Estimates, from a fitted model

compound | ML-estimated mean atomic volume [Å³]
Ag2CaH4(SeO5)2 is 12.05
SrKAs3O9 is 14.92
LiSc(SeO3)2 is 13.76
Cs2LiCoC6N6 is 18.71
Rb3Ta6SCl17 is 24.9
Na2In2SiS5.8O0.2 is 24.5
GaWCl5 is 27.6
GdKBHP2O9 is 11.93
Ba7Li2Al6F34 (#12) is 13.48
Fe0.35Co0.65Sb2O4 is 15.12
NaZn2 is 19.29
ZnBi2 is 29.2
Pr3Si (#223) is 28.7
CsHf6S8Br3 is 24.0
DyTi2Al4 is 17.97
BaZnF6 is 13.67
GdHTeO5 is 11.53
Sr3CoPtO6 is 13.51
Nd2As3Au is 22.8
Cu0.9Au2.1BiS3 is 21.3
NdMoK3P5SO8 is 17.83
CsCaAsS3 is 28.8
Na2SnBr6 is 31.6
F4H8S2Te4Zr is 17.59